Rough figures, taken from calculations and perturbed at random.

Our approximate DFT (r2SCAN) estimate of the grain boundary segregation free energy for Sc in Pd at 900 K is about 0.1 eV.
Method: approximate DFT (r2SCAN); property: grain boundary segregation free energy; structure: Zr solute in Ir at 750 K; value: about -0.9 eV.
System: Hg solute in Au at 650 K; functional: approximate DFT (r2SCAN); grain boundary segregation free energy: -0.27 eV.
System: H solute in Ru at 850 K; functional: approximate DFT (r2SCAN); grain boundary segregation free energy: about -0.30 eV.
Applied to Ta solute in Co at 700 K, approximate DFT (r2SCAN) gives the grain boundary segregation free energy as about -0.5 eV.
Property: grain boundary segregation free energy; system: Hf solute in Ta at 800 K; approximate DFT (r2SCAN) value: about -0.67 eV.
Result for Si in Ti at 400 K, approximate DFT (r2SCAN) level, grain boundary segregation free energy: about -0.29 eV.
The short answer is that the approximate DFT (r2SCAN) grain boundary segregation free energy for Zn in Co at 550 K is 0.01 eV.
Method: approximate DFT (r2SCAN); property: grain boundary segregation free energy; structure: Ag solute in Co at 900 K; value: -0.38 eV.
The grain boundary segregation free energy that approximate DFT (r2SCAN) assigns to Sc solute in Ti at 450 K is about -0.20 eV.
In the case of In solute in Pt at 850 K, the grain boundary segregation free energy from approximate DFT (r2SCAN) is about -0.18 eV.
The approximate DFT (r2SCAN) data give the grain boundary segregation free energy for K solute in Ni at 750 K as about -2.04 eV.
